# Predictions of a model fitted to DFT for possibly hypothetical materials (not calculations)

compound  space group  method  α at 589 nm (direct transitions only) [per μm]
ScV(AsO4)2F2  P-1  ML-r2SCAN+U shifted to the HSE06 gap  0.0
monoclinic F7Na2Sr  Cm, monoclinic  ML-r2SCAN shifted to the HSE06 gap  0.0
Ba5In2Se8  Cmce  ML-r2SCAN+rVV10 shifted to the HSE06 gap  0.0
triclinic MnO48Sc23Y8  P1, triclinic  ML-r2SCAN shifted to the HSE06 gap  0.0
tetragonal H7C10NO8  P4/n, tetragonal  ML-r2SCAN+rVV10 shifted to the HSE06 gap  0.0
triclinic C12H10Br4K2N4  P-1, triclinic  ML-r2SCAN+rVV10 shifted to the HSE06 gap  0.0
tetragonal F6HgK2Mn  P4/mmm, tetragonal  ML-r2SCAN+U shifted to the HSE06 gap  0.1
trigonal Li4Pb5Se13Te  P-3m1, trigonal  ML-r2SCAN+rVV10 shifted to the HSE06 gap  20.7
monoclinic AsK2O4Zn  P21/m, monoclinic  ML-r2SCAN shifted to the HSE06 gap  0.0
monoclinic C26H32N2O13  C2, monoclinic  ML-r2SCAN+rVV10 shifted to the HSE06 gap  0.0
tetragonal CaCl12K2NbSn2  P42/mnm, tetragonal  ML-r2SCAN+rVV10 shifted to the HSE06 gap  0.3
trigonal CdH5NaRb2  P-3, trigonal  ML-r2SCAN shifted to the HSE06 gap  0.0